Neural-network predictions for possibly hypothetical materials

Within ML-r²SCAN, Ta₄Nb₂₄Al₃In₉ (No. 134) is found to have a DOS(EF) (with SOC) of 1.01 per eV per atom.

Within ML-r²SCAN and r²SCAN+rVV10, Cd₄TeSeS₂ (No. 36) is found to have a refractive index (RI) of 2.51.

Within ML-r²SCAN, CuRhGe4 (I4/mcm) is found to have an E_coh per atom of 4.22 eV/atom.

a-B₈C₉₂ (ρ = 2.543 g/cm³) was studied in ML-r²SCAN+rVV10 (remark: a learned potential made the glass; the potential biases the coordination), where its mean coordination number (MCN) equals 3.3.

Cs3Li9H4Br8 (I-4) was studied in ML-r²SCAN+rVV10 shifted to the HSE06 gap, where its birefringence (λ = 589 nm) equals 0.0064.

Within ML-r²SCAN with HSE06 band edges, PtPb₄ on top of GaN(000-1) (remark: this method failed a lab check) is found to have a p-type Schottky barrier height of 1.25 eV.

Within ML-r²SCAN with HSE06 band edges, a S-on-O substitution in LaV₃O₉ (No. 11) (at the defect's most favorable μ limit) (remark: further charges may be stable) is found to have a formation energy E_f of the defect with charge +2 for a Fermi level at the top of the valence band of -1.14 eV.

KBe₆Cu₆Au₃ (No. 139) was studied in ML-r²SCAN, where its magnetization M equals 0.000 μB/atom.

Within ML-r²SCAN, Ca₂RhMg₂ (No. 65) is found to have an interband part of Im ε(ω) at a photon energy of 1.25 eV of 16.9.

Within ML-r²SCAN, ZrZnB3W2O13 (Cmcm) is found to have a ρ_calc of 6.29 g/cm3.

Within ML-r²SCAN+rVV10 with HSE06 band edges, a Fe(111)/La₂Si₂O₇(011) stack (remark: this method failed a lab check) is found to have a p-type Schottky barrier height of 4.15 eV.

Al3InFe2Cu10 (P1) was studied in ML-r²SCAN, where its mean atomic volume equals 12.8 Å3/atom.

KTlFeNiF₉ (No. 2) was studied in ML-r²SCAN+U, where its energy distance to the next-lowest conduction band with the same spin orientation equals 0.49 eV.

The (01-15) face of CaZn₂V₂O₈ (No. 166) (from the bulk band edges) was studied in ML-r²SCAN, where its E_vac − E_CBM equals 4.05 eV.

Within ML-r²SCAN shifted to the HSE06 gap, Zn2CaCrO6 (P1) is found to have an ideal solar cell efficiency η (thickness L = 0.5 μm, direct absorption) of 5.4 %.

La₂RuPt₃As₄ (No. 115) was studied in ML-r²SCAN, where its plasma frequency along the direction where it is highest equals 3.41 eV.